Estimates, from a fitted model

# ML-estimated Young modulus [gigapascals]; ML-estimated bulk modulus [GPa]
Lu₂SnGa₇.₉₂B₀.₀₈: 90, 74
Eu₂BS₆: 57, 45.2
ZrAs₂O₇: 110, 74
Nb₂.₃Mn₀.₇: 170, 194
Gd6CoBi2 (P-62m): 67, 50.1
GeNi0.7Rh0.3: 170, 148
Bi₂EuO₄: 59, 40.9
Ag₃Al: 80, 103